Estimates, from a fitted model

For each compound: ML-estimated C12 [gigapascals]; ML-estimated energy of formation [eV/atom]; ML-estimated highest phonon frequency [meV]; ML-estimated tensile modulus [GPa]
GaSi3 | 45.9 0.02 57 130
Ti$_{5}$Ge$_{4}$ | 88 -0.73 47 210
Mn$_{5}$Sb$_{2}$ | 34.7 -0.11 30 80
LaNi (space group Pm$\bar{3}$m) | 47.2 -0.26 18 39
NaCd$_{4}$Nb$_{3}$S$_{12}$ | 36.9 -0.91 54 52
TbN9Fe4Ca4.5C1.5 | 70 -0.85 170 110
CCa$_{0.01}$Fe$_{0.784}$Mg$_{0.01}$Mn$_{0.196}$O$_{3}$ | 106 -1.63 180 110
Sr$_{2}$ZrF$_{8}$ | 48.2 -4.17 70 80
Ga$_{0.8}$Hf$_{0.4}$F$_{3.2}$ | 24.4 -3.21 86 42
CsTaO$_{3}$ (space group R3c) | 54 -2.87 77 130
Rb$_{5}$Pd$_{2}$Br$_{13}$ | 10.9 -1.19 31 17
Te$_{2}$F | 17.3 -0.83 32 39
CaBe$_{3}$O$_{4}$ (space group P$\bar{6}$2c) | 95 -3.13 120 220
NaLaTi$_{2}$Zn$_{4}$ | 44.4 -0.23 32 90
Ir$_{2}$PdGa | 202 -0.30 28 240
V$_{3}$P (space group Pm$\bar{3}$n) | 130 -0.70 54 300
Zr$_{2}$Bi$_{4}$B$_{2}$Mo$_{4}$O$_{25}$ | 36.1 -2.19 150 90
Sr(HO)2 | 29.1 -2.01 490 48
Cu$_{2}$Sb$_{5}$F$_{23}$ | 13.4 -2.21 80 34
Co$_{4}$Mo (space group I4/m) | 156 -0.01 34 260
Ba$_{4}$Mg$_{3}$TeC$_{6}$O$_{22}$ | 59 -2.38 180 80
Xe$_{0.96}$Ge$_{0.04}$ | 3.33 -0.54 16 5.2
K$_{3}$Bi$_{2}$Br$_{9}$ | 10.8 -1.29 24 17
Al$_{0.3}$In$_{0.7}$ | 39.0 0.01 24 29
BiN | 50 0.37 41 120
Ca$_{2}$OsO$_{4}$ | 115 -2.42 88 130
ZrV$_{2}$Fe$_{10}$ | 94 -0.12 42 200
Mg$_{3}$Nb$_{6}$Pb$_{10}$S$_{28}$ | 27.9 -0.89 53 58
Ba(AsO$_{3}$)$_{2}$ | 90 -2.03 99 120
InFeF$_{6}$ | 8.9 -2.67 77 59
TeNbZn | 63 -0.42 33 110
CF$_{2}$LuNi$_{2}$ | 94 -1.70 110 140